Surrogate-model predictions

When the F_O-P_Hf pair in HfZrO4 in Pc (an ordered alloy) is calculated with surrogate HSE06 (remark: shallow levels aren't counted), the 0/-2 level, VBM-referenced is 4.79 eV. When a single In atom replacing Mg and Y occupying one Mg site on neighbouring sites in MgO in Fm-3m is calculated with surrogate HSE06 (remark: shallow levels aren't counted), the transition level above valence band (+1/0) is 6.06 eV. We ran surrogate HSE06 on a complex of the V_S defect and F on the S sublattice at nearest-neighbour separation in bulk 2H-WS2 and found that its complex binding energy with E_F at mid-gap is 0.28 eV. When migration of interstitial Nb in InP in F-43m (zinc-blende, charge +3) is calculated with surrogate HSE06, the activation energy for migration is 1.66 eV. When substitutional aluminum on the titanium sublattice paired with interstitial potassium in rutile TiO2 is calculated with estimated HSE06 (remark: shallow levels aren't counted), the transition level above valence band (+1/0) is 0.36 eV. We ran ML-HSE06 on Se on O's site next to interstitial Ni in wurtzite ZnO (remark: shallow levels aren't counted) and found that its location of ε(+1/0) above the valence band edge is 2.23 eV. We ran ML-predicted HSE06 on a complex of interstitial Na and Si on the O sublattice at nearest-neighbour separation in α-quartz SiO2 (remark: shallow levels aren't counted) and found that its E_C − ε(+2/+1) is 5.9 eV. We ran ML-predicted HSE06 on As on Hf's site next to interstitial K in monoclinic HfO2 and found that its binding energy of the -2 complex is 1.53 eV. When interstitial bismuth diffusion in Si3N4 in P63/m (β-phase, charge +1) is calculated with ML-r2SCAN, the activation energy for migration is 0.18 eV. When interstitial In diffusion in LaAlO3 in R-3c (rhombohedral, charge +3) is calculated with ML-estimated HSE06, the migration barrier is 1.46 eV. We ran ML-predicted HSE06 on the nearest-neighbour configuration of the Si_Ga substitutional defect and substitutional Na on the Ga site in β-Ga2O3 and found that its binding energy of the pair in charge state 0 is 0.74 eV. We ran estimated HSE06 on a complex of one Co atom in place of a host C atom and substitutional S on the C site at nearest-neighbour separation in 4H-SiC and found that its complex binding energy, Co_C(-1) + S_C(+2) → Co_C–S_C(+1) is 1.05 eV. When the Mo monovacancy with the Cu_i defect as its nearest neighbour in molybdenite (MoS2) in P63/mmc is calculated with ML-estimated HSE06 (remark: shallow levels aren't counted), the transition level above valence band (-1/-2) is 0.93 eV. We ran estimated HSE06 on P on the O sublattice adjacent to the Nb_Al substitutional defect in α-Al2O3 (remark: shallow levels aren't counted) and found that its +1/0 transition level relative to the CBM (downward) is 3.38 eV. When one Te atom in place of a host N atom next to Cd on the Ga sublattice in wurtzite GaN in P63mc is calculated with surrogate HSE06 (remark: shallow levels aren't counted), the position of the +3/+2 level above the VBM is 0.07 eV. When a nearest-neighbor pair of W substituting for Al and Ti in place of one Al atom in w-AlN is calculated with estimated HSE06, the binding energy (positive if they attract) (Ti_Al(0) + W_Al(-1) → Ti_Al–W_Al(-1)) is 0.83 eV. When S on the O site paired with a O vacancy carrying total charge 0 in SnO2 (rutile) is calculated with surrogate r2SCAN, the energy barrier for diffusion (excluding formation) is 3.1 eV. We ran surrogate HSE06 on an extra Co atom between lattice sites and substitutional As on the Ge site side by side in alpha-quartz GeO2 in P3121 (remark: shallow levels aren't counted) and found that its ε(+1/0) above the valence band maximum is 3.35 eV. When N on F's site next to interstitial N in α-CaF2 is calculated with ML-predicted HSE06, the complex binding energy for total charge +2 is 2.06 eV. We ran estimated r2SCAN on Ba interstitial in charge state +2 in Y2O3 in Ia-3 (bixbyite) and found that its migration barrier is 1.81 eV. We ran ML-HSE06 on Zn on B's site next to a vacancy of N in h-BN in P63/mmc and found that its binding energy (Fermi level at mid-gap) is 4.18 eV. We ran surrogate r2SCAN on the Cu_N-V_N pair in rock-salt ZrN and found that its rate-limiting migration barrier is 3.52 eV. When Sb on Be moving with a neighbouring V_Be in charge state +1 in wurtzite BeO is calculated with ML-estimated r2SCAN, the diffusion barrier is 2.79 eV. We ran ML-estimated r2SCAN on diffusing P interstitials [+1] in tetragonal SrTiO3 and found that its migration barrier is 1.11 eV. We ran ML-predicted HSE06 on the Ge-on-La substitution next to the Cl_O substitutional defect in hexagonal La2O3 and found that its binding energy associated with Cl_O(+3) + Ge_La(+1) → Cl_O–Ge_La(+4) is 0.65 eV. When Cl in place of one Te atom next to substitutional Ge on the Zn sublattice in zinc-blende ZnTe is calculated with ML-estimated HSE06, the E_B (neutral) is 0.72 eV. When lutetium on the zinc site next to a vacant selenium site in zinc-blende ZnSe is calculated with ML-predicted HSE06 (remark: shallow levels aren't counted), the ε(+1/-1) − E_V is 1.87 eV. We ran surrogate HSE06 on the nearest-neighbour pair of an extra Cu atom between lattice sites and Ta on the W sublattice in 2H-WSe2 in P63/mmc and found that its fixed-charge binding energy (q = 0) is 0.5 eV. When the complex formed by the Mn interstitial and the vanadium interstitial in diamond cubic silicon is calculated with ML-hybrid DFT (HSE06) (remark: shallow levels aren't counted), the transition level ε(+1/0) measured from the VBM is 0.79 eV. When a C_i interstitial beside titanium substituting for scandium in bixbyite Sc2O3 is calculated with ML-estimated HSE06 (remark: shallow levels aren't counted), the +1/0 charge-state transition energy above the VBM is 3.57 eV. When interstitial Fe next to interstitial Ga in In0.5Ga0.5As, with In and Ga in alternate (001) planes (the real alloy is mostly random) is calculated with ML-estimated HSE06 (remark: shallow levels aren't counted), the +2/+1 level relative to the VBM is 0.22 eV. We ran surrogate HSE06 on N on the O sublattice with Be substituting for Si as its nearest neighbour in orthorhombic Si2N2O and found that its binding energy (positive if they attract) (Fermi level at mid-gap) is -1.15 eV.